# Machine-learning estimates for materials that may not exist (not simulated directly)

Formula & Theory & Remark & ΦBn [eV] \\
\hline
Im-3m Mo(111) on P41212 TeO2(100) & ML-r2SCAN+rVV10 with HSE06 band edges & this method failed a lab check & 1.72 \\
Nb(110) on top of Ga4GeO8(20-1) & ML-r2SCAN+rVV10 with HSE06 band edges & this method failed a lab check & 0.42 \\
TiN(100) on top of Ba2ZrO4(001) & ML-r2SCAN+rVV10 with HSE06 band edges & this method failed a lab check & 0.32 \\
Pm-3m NiAl(110) on Pa-3 RuTe2(100) & ML-r2SCAN+rVV10 with HSE06 band edges & this method failed a lab check & -0.42 \\
PtIn2(110) on top of Bi2MoO6(110) & ML-r2SCAN+rVV10 with HSE06 band edges & this method failed a lab check & 0.24 \\
Nb5Si3(100) on top of MgNb2O6(110) & ML-r2SCAN+rVV10 with HSE06 band edges & this method failed a lab check & 0.77 \\
P-3m1 PtSe2(0001) on R-3m Bi2S2Se(0001) & ML-r2SCAN+rVV10 with HSE06 band edges & this method failed a lab check & -0.45 \\
Fm-3m Co2MnSn(110) on I-4 ZnAl2Te4(100) & ML-r2SCAN+rVV10 with HSE06 band edges & this method failed a lab check & 1.45 \\
Ti5Si4(100) on top of Ca4As2O(001) & ML-r2SCAN+rVV10 with HSE06 band edges & this method failed a lab check & 0.57 \\
Ta2C(01-11) on top of Sb2Se3(100) & ML-r2SCAN+rVV10 with HSE06 band edges & this method failed a lab check & 0.62 \\
Na(100) on top of Ge2Sb2Te5(0001) & ML-r2SCAN+rVV10 with HSE06 band edges & this method failed a lab check & -0.20 \\
Pm-3m NdHg(100) on P63mc GaN(10-10) & ML-r2SCAN+rVV10 with HSE06 band edges & this method failed a lab check; 4f levels left out & 1.02 \\
CoSi2(110) on top of LuTaO4(010) & ML-r2SCAN+rVV10 with HSE06 band edges & this method failed a lab check & 0.91 \\
Mo2C(101) on top of CdBr2(0001) [4H polytype] & ML-r2SCAN+rVV10 with HSE06 band edges & this method failed a lab check & 0.12 \\
ZrB2(10-11) on top of cubic ZrO2(111) & ML-r2SCAN+rVV10 with HSE06 band edges & this method failed a lab check & 1.25 \\
Fd-3m HfMo2(100) on Pm-3m Ca3SnO(110) & ML-r2SCAN+rVV10 with HSE06 band edges & this method failed a lab check & 0.46 \\
NiSi2(110) on top of ZnF2(100) & ML-r2SCAN+rVV10 with HSE06 band edges & this method failed a lab check & 1.22 \\
Al(111) on top of CaHBr(001) & ML-r2SCAN+rVV10 with HSE06 band edges & this method failed a lab check & 1.60 \\
HfRu(110) on top of WSe2(0001) & ML-r2SCAN+rVV10 with HSE06 band edges & this method failed a lab check & 0.52 \\
MnAl(001) on top of rhombohedral BaTiO3(11-20) & ML-r2SCAN+rVV10 with HSE06 band edges & this method failed a lab check & 0.23 \\
PaAs(100) on top of ZnO2H2(101) & ML-r2SCAN+rVV10 with HSE06 band edges & this method failed a lab check & 0.49 \\
Sn(100) on top of Ca2MgN2(110) [I4/mmm] & ML-r2SCAN+rVV10 with HSE06 band edges & this method failed a lab check & 0.20 \\
Ni3Ge(110) on top of Rb2ZnCl4(001) & ML-r2SCAN+rVV10 with HSE06 band edges & this method failed a lab check & 1.65 \\
Fe(110) on top of tetragonal ZrO2(001) & ML-r2SCAN+rVV10 with HSE06 band edges & this method failed a lab check & 1.20 \\
Zr(0001) on top of GaAs(100) & ML-r2SCAN+rVV10 with HSE06 band edges & this method failed a lab check & 0.89 \\
RuAl(110) on top of ScAlN2(010) [wurtzite (10-10)] & ML-r2SCAN+rVV10 with HSE06 band edges & this method failed a lab check & 2.25 \\
Ag(100) on top of RbI(100) & ML-r2SCAN+rVV10 with HSE06 band edges & this method failed a lab check & 1.69 \\
Pt(111) on top of CaSc2O4(100) & ML-r2SCAN+rVV10 with HSE06 band edges & this method failed a lab check & 3.12 \\
TiSi2(010) [Cmcm] on top of ZrGeO4(001) & ML-r2SCAN+rVV10 with HSE06 band edges & this method failed a lab check & 1.10 \\
In(110) on top of KAlF4(001) & ML-r2SCAN+rVV10 with HSE06 band edges & this method failed a lab check & 4.74 \\
I4/mmm ZrAl3(001) on Pca21 HfO2(110), fit 2 & ML-r2SCAN+rVV10 with HSE06 band edges & this method failed a lab check & 1.71 \\
ZrSi2(001) on top of BeS(110), fit 3 & ML-r2SCAN+rVV10 with HSE06 band edges & this method failed a lab check & 1.49 \\